All results below come from a machine-learned surrogate that estimates what the named method would give; none is a calculation or measurement. Some random noise has been added.

In the surrogate r²SCAN+rVV10 description of Ir(111) deposited over an amount of oxygen equivalent to 0.57 ML on rhombohedral MoB2-structured MoB2(01-12) (remark: this method has passed no lab check, and failed one on pairs that react), the work of separation is 1.04 J m-2.
Next is the Se(Ge)–Fe(i) pair in zincblende Si0.5Ge0.5 (F-43m, cubic, an ordered alloy), where surrogate HSE06 puts the binding energy (positive if they attract) (between neutral defects) at 1.0 eV.
Density functional theory with surrogate r²SCAN+rVV10 puts the work of separation (relaxed, with the impurity staying on whichever surface gives the lower energy) for a layer of Tl(0001) on a substrate of lithium niobate-structured LiTaO3(10-10) with fluorine at an areal density of 9.9 nm^-2 sandwiched between them (remark: this method failed a lab check: a work of adhesion's change between two substrates) at about 0.8 J m-2.
Surrogate HSE06 binding energy (positive if they attract) (between neutral defects) for N on O's site next to interstitial Mn in ceria (CeO2) (Fm-3m): 2.9 eV.
In the case of the Ru_{B}-Liᵢ complex in cubic BAs, the Eb for neutral defects (energy released on pairing) from surrogate HSE06 is about 0.23 eV.
Result for diamond cubic Si (Fd-3m) containing one zirconium atom in an interstitial position attached to a vacancy whose nearest neighbours include two In (remark: all defects neutral), surrogate HSE06 level, binding energy of the added interstitial: 2.1 eV.
Within the surrogate HSE06 approximation, the binding energy E$_{b}$ (neutral pair from neutral constituents, isolated defects minus complex) for P on O's site next to interstitial F in α-Al2O3 (R-3c) takes the value 1.8 eV.
Next is In(101) on B-type pentoxide-structured Ta2O5(111) with 13.0 atoms/nm² of manganese where the two meet (remark: this method failed a lab check: a work of adhesion's change between two substrates), where surrogate r²SCAN+rVV10 puts the relaxed separation work at about 1.22 J m-2.
The surrogate r2SCAN prediction for the film-substrate work of separation (including relaxation, with the impurity remaining on the surface where it is more stable) of In(101)/rutile-structured RuO2(110) with chlorine at a dose of 9.2e14 cm^-2 between film and substrate (remark: not checked against measurements) is about 1.0 J m-2.
For the interfacial work of separation (both surfaces relaxed, impurity retained by the one that binds it more strongly) for an interface holding 3.6 atoms/nm² of aluminum between Pd(001) and wurtzite-structured ZnO(10-10) (remark: this method failed a lab check: a work of adhesion's change between two substrates), the surrogate r²SCAN+rVV10 value is 2.46 J m-2.
Surrogate r2SCAN | the indium-on-Si substitution where Al (fcc) meets Si(001) (remark: an idealized interface) | best-site segregation energy | -1.4 eV
Next is the Fe–Na complex (Fe_i–Na_Si) in Si2N2O (disilicon dinitride oxide) (Cmc2_1, no. 36), where surrogate HSE06 puts the Eb (neutral pair from neutral constituents, positive = bound) at 8.86 eV.
In the case of TiN(001) on TiO2-terminated cubic perovskite-structured SrTiO3(001) with an amount of nitrogen equivalent to 0.50 ML where the two meet (remark: this method failed a lab check: a work of adhesion's change between two substrates), the impurity-modified work of separation from surrogate r²SCAN+rVV10 is about 0.6 J m-2.
Checked the surrogate r2SCAN relaxed separation work (lower of the values for leaving the impurity on the film or on the substrate) for Os(0001) in contact with monoclinic tungsten trioxide-structured WO3(001) across an interface containing nitrogen at 0.88 monolayer coverage (remark: not checked against measurements) and got 0.1 J m-2.
In surrogate r2SCAN, the segregation energy (negative when the best interface site is more stable than a site inside the semiconductor) associated with the sulfur interstitial sitting between the Hf5Ge3 (Mn5Si3 type) film and the SiGe(001) surface (remark: an idealized interface) is about -3.5 eV.
For F on O's site next to S on O's site in HfO2 (Pca21), we find the surrogate HSE06 binding energy (positive if they attract) (between neutral defects) to be 0.32 eV.
